Within ML-r2SCAN+rVV10, trigonal GeTeSe4 in P-3 is found to have an estimated energy gap of 0.55 eV. Within ML-r2SCAN with hybrid band edges, amorphous As2O5 on monolayer WS2 (remark: a learned potential made the glass; this method failed a lab check) is found to have an electron barrier height of 0.04 eV. Cl solute in hcp Co at 850 K was studied in ML-r2SCAN meta-GGA, where its free energy of grain boundary segregation equals -1.09 eV. Within ML-HSE06+SOC, the Al0.4375In0.5625P/Al0.875Ga0.125P0.625Sb0.375 heterojunction, pseudomorphic on GaAs(001) (remark: this method failed a lab check) is found to have a valence band lineup (In0.5625Al0.4375P measured from Al0.875Ga0.125P0.625Sb0.375) of -0.72 eV. Within ML-HSE06 hybrid DFT, amorphous As23Sb14Se10S53 (remark: a learned potential made the glass) is found to have an estimated band gap Eg excluding band-tail states of 2.39 eV. Within ML-HSE06 hybrid DFT, rhombohedral AgAsSe2 in R-3m is found to have an ε∞ of 25.2. The (114) surface of tetragonal Pd4Y2P3 in I-4m2 was studied in ML-RPBE, where its DFT-RPBE adsorption energy E_ads of H equals -0.27 eV. Within ML-r2SCAN with HSE06 band edges, Si (110) contacted by V2AlC, with Mg segregated at the interface (remark: this method failed a lab check) is found to have an n-type Schottky barrier height of 0.32 eV. AlSb (001) contacted by Ti5Sn3 was studied in ML-r2SCAN with HSE06 band edges (remark: this method failed a lab check), where its n-type Schottky barrier height equals 0.97 eV. monoclinic IrSr3MgO6 in C2/c was studied in ML-r2SCAN meta-GGA (remark: without LO-TO splitting), where its highest-frequency Γ mode without LO–TO splitting equals 648 cm^-1. Within ML-r2SCAN meta-GGA, the neutral Rh vacancy in tetragonal MgCrSb2Pd2Rh2 in I4/mmm (Rh-rich) is found to have a formation energy of 0.56 eV. glassy In-Ge-Hf-Ga-O (cation ratio In:Ge:Hf:Ga = 53:21:18:8) was studied in ML-r2SCAN meta-GGA (remark: a learned potential made the glass), where its static relative permittivity εr equals 14.7. Within ML-r2SCAN meta-GGA, crystalline NbPd on a-ZrO2, with 4.5 O/nm² at the interface (remark: a learned potential made the glass) is found to have an unrelaxed Wad of 3.43 J/m2. Within ML-r2SCAN+rVV10 with HSE06 band edges, Ru2B3 (10-12) (P63/mmc) deposited on ScF3 (110) (Pm-3m) (remark: this method failed a lab check) is found to have an n-type Schottky barrier height of 2.52 eV. Within ML-r2SCAN meta-GGA, tetragonal Rh2Ag5In4Y5 in P4mm is found to have a shear modulus G of 34.0 GPa. Within ML-r2SCAN+rVV10, Be3Si3Sb2P4 in I-42d (remark: without LO-TO splitting) is found to have a highest-frequency Γ mode without LO–TO splitting of 591 cm^-1.